Machine-learning estimates, not calculations

cubic YSb (100)/Heusler Co2MnGe (110) by estimated r2SCAN+rVV10 → interfacial work of separation 2 J/m^2
Fm-3m Pt(110) on Pm-3n V3Si(100) by estimated r2SCAN+rVV10 → interfacial work of separation 6 J/m^2
tetragonal Ni2B (211)/tetragonal CoPt (100) by estimated r2SCAN+rVV10 → interfacial work of separation 4.2 J/m^2
P-3m1 Sb2Te(0001) on Pna21 ZnSiN2(010) by estimated r2SCAN+rVV10 (remark: this method failed a lab check: work of separation) → interfacial work of separation 0.6 J/m^2
TiO2 (101) (P4_2/mnm)/trigonal CaMg2Sb2 (10-11) by estimated r2SCAN+rVV10 → interfacial work of separation 0.9 J/m^2
monoclinic ZnSiO3 (110)/cubic AlAs (110) by estimated r2SCAN+rVV10 → interfacial work of separation 1.1 J/m^2
D03 Fe3Al (100)/orthorhombic PdS2 (001) by estimated r2SCAN+rVV10 (remark: this method failed a lab check: work of separation) → interfacial work of separation 2.9 J/m^2
B2 PrMg (100)/cubic La (100) by estimated r2SCAN+rVV10 → interfacial work of separation 1.6 J/m^2
cubic ScB12 (111)/fcc Ag (111) by estimated r2SCAN+rVV10 → interfacial work of separation 2.3 J/m^2
hexagonal ScB2 (10-11)/orthorhombic ScSi (111) by estimated r2SCAN+rVV10 → interfacial work of separation 2.8 J/m^2
fcc Ac (100)/tetragonal Cu2ZnGeSe4 (001) by estimated r2SCAN+rVV10 (remark: this method failed a lab check: work of separation) → interfacial work of separation 2.7 J/m^2
C15 NdMg2 (111)/cubic Rb2S (111) by estimated r2SCAN+rVV10 (remark: this method failed a lab check: work of separation) → interfacial work of separation 0.5 J/m^2
hcp Os (0001)/AuCu3-type TmIn3 (110) by estimated r2SCAN+rVV10 → interfacial work of separation 3.1 J/m^2
cubic TiIr3 (110)/cubic ZrB12 (100) by estimated r2SCAN+rVV10 → interfacial work of separation 5 J/m^2
I4/mmm ZrH2(112) on P-3m1 Sc2C(01-11) by estimated r2SCAN+rVV10 → interfacial work of separation 2.4 J/m^2
hexagonal NbAu2 (11-20)/monoclinic Nb6C5 (110) by estimated r2SCAN+rVV10 → interfacial work of separation 3.5 J/m^2
fcc Pb (110)/tetragonal SrCu2O2 (100) by estimated r2SCAN+rVV10 (remark: this method failed a lab check: work of separation) → interfacial work of separation 0.9 J/m^2
cubic MgPd (111)/orthorhombic Nb2B3 (010) by estimated r2SCAN+rVV10 → interfacial work of separation 3.4 J/m^2
hexagonal NbAu2 (11-20)/cubic BaTe (100) by estimated r2SCAN+rVV10 (remark: this method failed a lab check: work of separation) → interfacial work of separation 1.1 J/m^2
trigonal SrZn2P2 (0001)/c-BN (110) by estimated r2SCAN+rVV10 → interfacial work of separation 0.8 J/m^2
Fm-3m Co2FeAl(111) on C2/m TaAs2(20-1) by estimated r2SCAN+rVV10 → interfacial work of separation 3 J/m^2
cubic LaNi2 (110)/cubic Li2Se (110) by estimated r2SCAN+rVV10 (remark: this method failed a lab check: work of separation) → interfacial work of separation 0.9 J/m^2
P63mc CdSe(10-10) on P-421m BaSe3(100) by estimated r2SCAN+rVV10 → interfacial work of separation 0.8 J/m^2
Ru (0001) on aluminium diboride-type ScB2 (10−11) by estimated r2SCAN+rVV10 (remark: this method has passed no lab check, and failed one on pairs that react) → interfacial work of separation 4.2 J/m^2
orthorhombic ScSi (111)/fcc Ag (100) by estimated r2SCAN+rVV10 → interfacial work of separation 1.9 J/m^2
Pnma Co2Si(100) on P-6m2 MoC(10-10) by estimated r2SCAN+rVV10 → interfacial work of separation 5 J/m^2
Im-3m Ir3Ge7(110) on C2/c Ta2O5(100) by estimated r2SCAN+rVV10 (remark: this method failed a lab check: work of separation) → interfacial work of separation 0.8 J/m^2
Pm-3m Ti3AlN(100) on Pm-3m BaMoO3(100) by estimated r2SCAN+rVV10 → interfacial work of separation 4.7 J/m^2
CuZn(110) on YB2(10−11) (aluminium diboride structure) by estimated r2SCAN+rVV10 (remark: this method has passed no lab check, and failed one on pairs that react) → interfacial work of separation 2.6 J/m^2
cubic Pd3Sn (111)/trigonal MgCl2 (0001) by estimated r2SCAN+rVV10 (remark: this method failed a lab check: work of separation) → interfacial work of separation 0.3 J/m^2
I4/mcm Ta2B(211) on P6/mmm Li3N(11-20) by estimated r2SCAN+rVV10 (remark: this method failed a lab check: work of separation) → interfacial work of separation 2.8 J/m^2
orthorhombic Ti3B4 (001)/cubic LaPt2 (110) by estimated r2SCAN+rVV10 → interfacial work of separation 3.3 J/m^2